Machine-learning estimates.

According to ML-r2SCAN, MgAs<sub>2</sub>O<sub>6</sub> (#193) has a static relative permittivity of 9.7.
At the ML-r²SCAN and r²SCAN+rVV10 level, BeCl<sub>2</sub> (#122) shows a static relative permittivity of 4.14.
According to ML-r²SCAN+U and HSE06, CrMnP<sub>2</sub>O<sub>7</sub> (#5) has a static relative permittivity of 9.7.
According to ML-r2SCAN, BaSrMgSiGeO<sub>7</sub> (#4) has a static relative permittivity of 8.7.
According to ML-r²SCAN and r²SCAN+rVV10, BaCa<sub>2</sub>Mg<sub>9</sub>Se<sub>12</sub> (#65) has a static relative permittivity of 19.0.
At the ML-PBEsol+U level, LuCrNiO<sub>6</sub> (#2) shows a static relative permittivity of 19.5.
At the ML-r²SCAN and r²SCAN+rVV10 level, ordered ZnTe<sub>0.5</sub>S<sub>0.5</sub> (#115) shows a static relative permittivity of 9.8.
According to ML-r²SCAN and r²SCAN+rVV10, TlRuF<sub>6</sub> (#13) has a static relative permittivity of 9.3.
At the ML-r2SCAN level, Na<sub>6</sub>TeP<sub>2</sub>O<sub>11</sub> (#129) shows a static relative permittivity of 8.0.
According to ML-HSE06, ordered Cs<sub>0.2</sub>Li<sub>0.8</sub>Ga<sub>0.2</sub>Al<sub>0.8</sub>GeO<sub>4</sub> (#81) has a static relative permittivity of 6.17.
According to ML-r2SCAN, Tm2MgO4 (P42/ncm) has a static relative permittivity of 13.6.
According to ML-r²SCAN0, RuGe (#198) has a static relative permittivity of 36.6.
According to ML-r²SCAN and HSE06, Fr<sub>3</sub>Ni<sub>2</sub>F<sub>7</sub> (#139) has a static relative permittivity of 6.9.
At the ML-r2SCAN level, CsBe<sub>2</sub>(BO<sub>3</sub>)F<sub>2</sub> (#167) shows a static relative permittivity of 5.13.
At the ML-r2SCAN level, LiHoCdP2 (Pnma) shows a static relative permittivity of 23.5.
At the ML-r²SCAN and r²SCAN+rVV10 level, Cs2SnAs2 (Ibam) shows a static relative permittivity of 10.4.
At the ML-r2SCAN level, Ra2PoF2 (I4/mmm) shows a static relative permittivity of 12.3.
At the ML-r²SCAN and r²SCAN+rVV10 level, SrGaAlS4 (P4/nbm) shows a static relative permittivity of 8.2.
At the ML-r²SCAN and r²SCAN+rVV10 level, trigonal O2SSeW2 (P3m1) shows a static relative permittivity of 11.6.
At the ML-r²SCAN+U+rVV10 and HSE06 level, Zn<sub>2</sub>NiAsO<sub>6</sub> (#15) shows a static relative permittivity of 11.0.
At the ML-r2SCAN level, BaCa<sub>2</sub>F<sub>6</sub> (#139) shows a static relative permittivity of 8.2.
According to ML-r²SCAN and r²SCAN+rVV10, CsTaPS<sub>6</sub> (#14) has a static relative permittivity of 7.7.
According to ML-HSE06, SrTeO<sub>4</sub> (#13) has a static relative permittivity of 10.4.
According to ML-r²SCAN and r²SCAN+rVV10, Ba2CdTe3 (Cc) has a static relative permittivity of 12.8.